Estimated by a model fitted to DFT

hexagonal Ta2GaC(0001)/cubic YMg(110) interface by ML-estimated r²SCAN+rVV10 => separation work 3.36 J/m2
tetragonal Ti4O5(101)/B32 LiGa(111) interface by ML-estimated r²SCAN+rVV10 => separation work 2.25 J/m2
cubic tantalum nitride (100)/cubic yttrium phosphide (100) interface by ML-estimated r²SCAN+rVV10 => separation work 1.56 J/m2
Pnma Ni3B(001) on P63mc GaN(10-10) by ML-estimated r²SCAN+rVV10 (remark: this method failed a lab check: work of separation) => separation work 3.4 J/m2
hexagonal niobium diselenide (0001)/P-AuBr(001) interface by ML-estimated r²SCAN+rVV10 (remark: this method failed a lab check: work of separation) => separation work 0.26 J/m2
L12 trinickel silicide (100)/hexagonal iron monostannide (20-21) interface by ML-estimated r²SCAN+rVV10 => separation work 3.49 J/m2
tetragonal NbRu(101)/cubic scandium monosulfide (100) interface by ML-estimated r²SCAN+rVV10 => separation work 2.03 J/m2
tetragonal iron platinum (101)/cubic iridium(100) interface by ML-estimated r²SCAN+rVV10 => separation work 4.79 J/m2
tetragonal NbRu(101)/tetragonal zinc fluoride (110) interface by ML-estimated r²SCAN+rVV10 (remark: this method failed a lab check: work of separation) => separation work 1.49 J/m2
fcc copper(111)/cubic ScPtSb(100) interface by ML-estimated r²SCAN+rVV10 (remark: this method failed a lab check: work of separation) => separation work 2.01 J/m2
antifluorite diiridium phosphide (110)/orthorhombic yttrium monosilicide (010) interface by ML-estimated r²SCAN+rVV10 => separation work 3.47 J/m2
Pm-3m TiIr3(111) on P42/mnm MoO2(101) by ML-estimated r²SCAN+rVV10 => separation work 3.45 J/m2
Pm-3m Ti3AlC(100) on P63/mmc MoSe2(0001) by ML-estimated r²SCAN+rVV10 (remark: this method failed a lab check: work of separation) => separation work 1.01 J/m2
trigonal CaMg2As2(0001)/rhombohedral MgAl2Se4(0001) interface by ML-estimated r²SCAN+rVV10 => separation work 0.27 J/m2
cubic Sc3InN(100)/chalcopyrite copper indium telluride (001) interface by ML-estimated r²SCAN+rVV10 (remark: this method failed a lab check: work of separation) => separation work 2.23 J/m2
Fm-3m NaCl(100) on Pnma BiCuS2(001) by ML-estimated r²SCAN+rVV10 => separation work 0.24 J/m2
tetragonal niobium arsenide (001)/orthorhombic bismuth metasilicate (100) interface by ML-estimated r²SCAN+rVV10 (remark: this method failed a lab check: work of separation) => separation work 3.49 J/m2
tetragonal copper zinc germanium selenide (101)/monoclinic zinc metasilicate (110) interface by ML-estimated r²SCAN+rVV10 => separation work 0.69 J/m2
B2 PrHg(100)/hexagonal zinc oxide (11-20) interface by ML-estimated r²SCAN+rVV10 (remark: this method failed a lab check: work of separation) => separation work 2.86 J/m2
rhombohedral aluminum carbide (0001)/cubic cesium fluoride (100) interface by ML-estimated r²SCAN+rVV10 => separation work 0.61 J/m2
D03 LaMg3(100)/tetragonal Ti5Te4(110) interface by ML-estimated r²SCAN+rVV10 => separation work 1.17 J/m2
Pnma IrSi(011) on P-3m1 Ge2As2Te5(0001) by ML-estimated r²SCAN+rVV10 (remark: this method failed a lab check: work of separation) => separation work 0.87 J/m2
I41/amd WB(001) on Fd-3m LiGa(111) by ML-estimated r²SCAN+rVV10 => separation work 1.69 J/m2
cubic gallium arsenide (100)/tetragonal Ba2ZrO4(001) interface by ML-estimated r²SCAN+rVV10 => separation work 1.07 J/m2
P4/mmm CuAu(101) on Fm-3m SrS(100) by ML-estimated r²SCAN+rVV10 (remark: this method failed a lab check: work of separation) => separation work 0.92 J/m2
Fddd TiSi2(111) on P6/mmm LaCu2(10-10) by ML-estimated r²SCAN+rVV10 => separation work 2.7 J/m2
hexagonal aluminum diboride (0001)/columbite-type calcium metaniobate (010) interface by ML-estimated r²SCAN+rVV10 (remark: this method failed a lab check: work of separation) => separation work 1.35 J/m2
cubic antiperovskite Na3OCl(100)/cubic cesium bromide (110) interface by ML-estimated r²SCAN+rVV10 => separation work 0.38 J/m2
hexagonal Y5Ge3(0001)/titanium disilicide (010) [Fddd] interface by ML-estimated r²SCAN+rVV10 => separation work 2.9 J/m2
Ru(0001) on YTaO4(010) (M′-fergusonite structure) by ML-estimated r²SCAN+rVV10 (remark: this method failed a lab check: a work of adhesion's change between two substrates) => ideal work of separation (W_sep) 1 J/m2
Cmcm CaAg(010) on Pm-3m TbZn(110) by ML-estimated r²SCAN+rVV10 => separation work 1.52 J/m2
Chevrel-phase Mo3Te4(01-12)/1:2 ordered perovskite barium magnesium niobate (11-20) interface by ML-estimated r²SCAN+rVV10 (remark: this method failed a lab check: work of separation) => separation work 0.83 J/m2